Values estimated by a neural network for real and hypothetical materials

We ran ML-r2SCAN on a pair of Cl_H and H_Cl antisite defects in Ba2HCl2F (space group P4/nmm) (charge: 0) and found that its energy to exchange two nearby atoms is 1.31 eV.
We ran ML-r2SCAN on a pair of Au_Mn and Mn_Au antisite defects in Au5Mn3 (space group I4/mmm) (charge: 0) and found that its energy to exchange two nearby atoms is 0.28 eV.
We ran ML-r2SCAN on a pair of Y_Al and Al_Y antisite defects in AlRu2Y6 (space group Immm) (charge: 0) and found that its energy to exchange two nearby atoms is 1.66 eV.
When a pair of Pt_Zn and Zn_Pt antisite defects in ZnPt3 (space group Pnma) (charge: 0) is calculated with ML-r2SCAN, the energy to exchange two nearby atoms is 0.56 eV.
We ran ML-r2SCAN on As and W on each other's sites in LaW2As5 (space group P4/mmm) (charge: 0) and found that its energy to exchange two nearby atoms is 2.64 eV.
We ran ML-r2SCAN+rVV10 on a pair of Sn_La and La_Sn antisite defects in Sn3La10Te3 (space group P-62m) (charge: 0) and found that its energy to exchange two nearby atoms is 2.99 eV.
When Cr and Sn on each other's sites in Rh2CrSn (space group Fm-3m) (charge: 0) is calculated with ML-r2SCAN, the energy to exchange two nearby atoms is 1.03 eV.
We ran ML-r2SCAN on a pair of Sn_Ge and Ge_Sn antisite defects in SnSr2Ge2 (space group P4/mbm) (charge: 0) and found that its energy to exchange two nearby atoms is 0.40 eV.
We ran ML-r2SCAN on a pair of Cu_Ir and Ir_Cu antisite defects in W2Ru6IrCu3Sr (space group I-4) (charge: 0) and found that its energy to exchange two nearby atoms is -0.22 eV.
When a pair of Ge_Ni and Ni_Ge antisite defects in NiWGe2 (space group Cmcm) (charge: 0) is calculated with ML-r2SCAN, the energy to exchange two nearby atoms is 1.94 eV.
We ran ML-r2SCAN+U on a pair of O_Cr and Cr_O antisite defects in CrBe19O20 (space group P-3m1) (charge: 0) and found that its energy to exchange two nearby atoms is 6.79 eV.
When a pair of Sr_Ga and Ga_Sr antisite defects in Ga2SrO4 (space group Pna21) (charge: 0) is calculated with ML-r2SCAN, the energy to exchange two nearby atoms is 3.07 eV.